Calculated results with some random noise added

With approximate HSE06, we obtain for Ga on In's site next to a vacancy of In in bixbyite In2O3 in Ia-3 a binding energy (positive if they attract) (Ga_In(0) + v_In(-3) → Ga_In–v_In(-3)) of -0.07 eV. Calculations on hafnium-site yttrium adjacent to oxygen-site nitrogen (Y_{Hf}–N_{O}) in monoclinic HfO₂ with approximate HSE06 yield a binding energy (positive if they attract) (Fermi level at the conduction band's bottom) of -0.34 eV. With approximate HSE06, we obtain for gallium-site scandium adjacent to gallium-site carbon (Sc_{Ga}–C_{Ga}) in GaN a binding energy (positive if they attract) (C_Ga(+2) + Sc_Ga(0) → C_Ga–Sc_Ga(+2)) of 0.59 eV. Calculations on silicon-site phosphorus adjacent to carbon-site boron (P_{Si}–B_{C}) in 4H-SiC with approximate HSE06 yield a binding energy (positive if they attract) (B_C(0) + P_Si(+1) → B_C–P_Si(+1)) of 0.77 eV.